A fitted model's guesses (not simulated directly)

[ML-r2SCAN meta-GGA] crystalline Hf3MoN4 on amorphous HfO2 (remark: a learned potential made the glass): unrelaxed work of separation = 2.4 J/m²
[ML-r2SCAN meta-GGA] FeH₆KY (F4̄3m, no. 216): estimated band gap = 2.0 eV
[ML-r2SCAN with hybrid band edges] a-Si₀.₉Al₀.₁O₀.₄₃N₁.₀₁/gallium nitride heterojunction (remark: a learned potential made the glass; this method failed a lab check): electron barrier = 2.6 eV
[ML-r2SCAN meta-GGA] largely disordered Ni₃Sr/a-ZrO₂ interface (remark: a learned potential made the glass; this method failed a lab check): effective work function = 3.6 eV
[ML-r2SCAN+rVV10] non-crystalline Ga₂₃Si₇₇ (remark: a learned potential made the glass): formation energy = 0.2 eV/atom
[ML-r2SCAN+rVV10] HfTi2N2 (Immm): formation energy = -1.7 eV/atom
[ML-HSE06 + spin-orbit coupling] Al₀.₂₅Ga₀.₇₅N/In₀.₀₆₂₅Al₀.₉₃₇₅N interface on a (0001) ZnO substrate (remark: this method failed a lab check): electron barrier from the first layer into the second = 0.7 eV
[ML-r2SCAN+rVV10] monolayer BiOCl on Ru(10-11): unrelaxed work of separation = 0.6 J/m²
[ML-r2SCAN meta-GGA] Zr2Zn3Rh (C2), (20-1) surface: surface energy = 1.7 J/m2
[ML-r2SCAN+rVV10] In2Ga3CuSbTe5 (R3m), at 300 K: isotopically pure lattice thermal conductivity = 5 W/(m K)
[ML-HSE06 hybrid DFT] KScO2 (R-3m): electronic permittivity = 3.4
[ML-r2SCAN+rVV10] C₁₆H₁₇ClO₄ (P1̄, no. 2): formation energy = -0.2 eV/atom
[ML-r2SCAN meta-GGA] AgInN₂Ti₄ (P6̄m2, no. 187): plasma frequency = 2.9 eV
[ML-r2SCAN meta-GGA] BBa₉MoO₂₇Sm₃W₃ (P4/nmm, no. 129): static dielectric constant = 34
[ML-r2SCAN+rVV10] LaCu₂(101̄1) grown on hafnium dihydride (101) (remark: this method failed a lab check): work of separation = 2.1 J/m²
[ML-r2SCAN+rVV10] zirconium disilicide (010) grown on α-W(100), lattice match 3 (remark: this method failed a lab check): work of separation = 5.3 J/m²